Estimated by a model fitted to DFT

Compound	Method	Remark	Work of separation [J/m²]
Sc3InN(111) [Pm-3m]/GaSb(110) [F-43m] stack	ML-r²SCAN+rVV10	this method failed a lab check: work of separation	1.9
Fm-3m Fe3Al(100) on I-42d ZnGeAs2(100)	ML-r²SCAN+rVV10	this method failed a lab check: work of separation	2.5
Immm K2PtS2(011) on Pm-3m K3OI(100)	ML-r²SCAN+rVV10	-	0.4
Cu3Au(100) [Pm-3m]/Sb2TeSe2(0001) [R3m] stack	ML-r²SCAN+rVV10	this method failed a lab check: work of separation	1.2
Ni3B(010) [Pnma]/MgAu(100) [Pm-3m] stack	ML-r²SCAN+rVV10	-	3.3
Ti5Si4(001) [P41212]/Y2Ge2O7(001) [P43212] stack	ML-r²SCAN+rVV10	this method failed a lab check: work of separation	1.9
Mg(10-11) [P63/mmc]/NiSb(0001) [P63/mmc] stack	ML-r²SCAN+rVV10	-	2.4
TlBr(110) [Pm-3m]/RuSi(110) [P213] stack	ML-r²SCAN+rVV10	-	0.7
Im-3m K(110) on Pm-3m FeRh(110)	ML-r²SCAN+rVV10	-	1.1
Zr5Te4(110) [I4/m]/TlBiS2(01-12) [R-3m] stack	ML-r²SCAN+rVV10	this method failed a lab check: work of separation	0.7
BaAg5(0001) [P6/mmm]/Zr3Al3C5(0001) [P63/mmc] stack	ML-r²SCAN+rVV10	-	2.1
CuAl2(110) [I4/mcm]/CaO(100) [Fm-3m] stack	ML-r²SCAN+rVV10	this method failed a lab check: work of separation	1.3
HfSe3(001) [P21/m]/GdTaO4(001) [P2/c] stack	ML-r²SCAN+rVV10	-	0.3
Li(110) in contact with CaO(001)	ML-r²SCAN+rVV10	this method failed a lab check: a work of adhesion's change between two substrates	0.7
Ce(001) on YTaO4(−111) (M′-fergusonite structure)	ML-r²SCAN+rVV10	this method failed a lab check: a work of adhesion's change between two substrates	1.5
Zr5Si3(0001) [P63/mcm]/Nd(0001) [P63/mmc] stack	ML-r²SCAN+rVV10	-	2.6